# Surrogate-model predictions for possibly hypothetical materials (not simulated directly)

the strontium aluminum selenide SrAl₂Se₆ (Cmc2₁) was studied in ML-r2SCAN+rVV10 shifted to the HSE06 gap, where its nc(589 nm) equals 2.7.
CaPd₂Ga intermetallic (Cmcm) was studied in ML-DFT-r2SCAN, where its bulk resistivity times mean free path along the axis where the product is largest equals 21 ×10⁻¹⁶ Ω m².
ZrV intermetallic (P4/nmm) was studied in ML-DFT-r2SCAN, where its longitudinal elastic wave velocity (vl) equals 4.8 km/s.
Within ML-r2SCAN+U, the lanthanum gallium copper oxide La₂GaCuO₈ (R3̄m) is found to have an energy distance to the next-lowest conduction band with the same spin orientation of 0.1 eV.
Within ML-DFT-r2SCAN, the tungsten vanadium phosphide WVP₂ (Imm2) is found to have an interband imaginary permittivity ε″ at 1.25 eV of 23.
Within ML-r2SCAN shifted to the HSE06 gap, Na₅Mn₂AlAu₄SeS₁₃ (P4̄2₁m) is found to have an estimated E_onset − Eg of 0.12 eV.
the mercury gallium telluride HgGa₂Te₂ (P6̄m2) was studied in ML-r2SCAN with spin–orbit coupling, where its spin splitting of the valence band equals 5.4 meV.
YSn₂In₂ intermetallic (P4/nmm) was studied in ML-DFT-r2SCAN, where its interband imaginary permittivity ε″ at 5 eV equals 4.3.
Within ML-DFT-r2SCAN, the gallium lutetium oxide Ga₃LuO (Pmma) is found to have an elastic modulus (E) of 120 GPa.
Na₃Ac₃Zn₆Se₄S₈ (Cm) was studied in ML-r2SCAN+rVV10, where its electron mass parallel to the c-axis equals 0.4 m0.
La₁₂Si₅Sn (Immm) was studied in ML-DFT-r2SCAN, where its DOS at the Fermi level equals 0.7 per eV per atom.
K4AgBiTe (P-421c) was studied in ML-r2SCAN shifted to the HSE06 gap, where its birefringence value (Δn) at λ = 589 nm equals 0.8.